Estimated by a model fitted to DFT

We ran ML-r2SCAN+rVV10 on I4<sub>1</sub>md NbP(001) on Pn-3m SiC<sub>2</sub>N<sub>4</sub>(100) (remark: this method failed a lab check: work of separation) and found that its separation work is 2.51 J/m^2.

We ran ML-r2SCAN+rVV10 on CuAu(101) on a Mo<sub>2</sub>B(101) (CuAl2 type) substrate (remark: this method has passed no lab check, and failed one on pairs that react) and found that its ideal work of separation (W<sub>sep</sub>) is 3.41 J/m^2.

We ran ML-r2SCAN+rVV10 on Im-3m V(100) on I4/m Zr5Te4(110) and found that its separation work is 2.21 J/m^2.

When I4<sub>1</sub>/amd Sn(100) on P6<sub>3</sub>/mmc Ta<sub>3</sub>AlC<sub>2</sub>(0001) is calculated with ML-r2SCAN+rVV10, the separation work is 3.14 J/m^2.